Surrogate-model predictions for possibly hypothetical materials (not first-principles results)

compound	space group	system	method	remark	result
Hf2Fe11Co8P3W	Amm2	-	ML-r²SCAN	-	K0 185 GPa
amorphous bismuth tantalum tungsten oxide (Ta/(Bi+Ta+W) = 0.28, W/(Bi+Ta+W) = 0.2)	-	-	ML-r²SCAN+rVV10	a learned potential made the glass	energy of formation ΔEf -2.14 eV atom⁻¹
In0.4375Al0.5625As0.5Sb0.5/In0.25Al0.75As0.75Sb0.25 heterojunction on InAs(001)	-	-	ML-HSE06 + SOC	this method failed a lab check	barrier height for electrons going from In0.4375Al0.5625As0.5Sb0.5 to In0.25Al0.75As0.75Sb0.25 0.02 eV
two-layer NbO2I slab	-	-	ML-r²SCAN+rVV10	this method failed a lab check	reversible work of separation per unit interface area 0.267 J/m2
Sr3In2P4	P-3, trigonal	strontium on the indium site (SrIn)	ML-HSE	further charges may be stable	transition level ε(0/1−) measured from the VBM 0.12 eV
amorphous bismuth silicon oxide (Si/(Bi+Si) = 0.32)	-	-	ML-r²SCAN+rVV10	a learned potential made the glass	energy of formation ΔEf -1.93 eV atom⁻¹
tetragonal potassium tetrachloroplatinate (100) with a hexagonal magnesium(10-11) overlayer	-	-	ML-r²SCAN+rVV10 with HSE06 band edges	this method failed a lab check	electron barrier height 0.71 eV
Cs3K9Ag12Sb8	P4/nmm	Sb vacancy	ML-HSE	further charges may be stable	transition level ε(1+/0) measured from the VBM 0.94 eV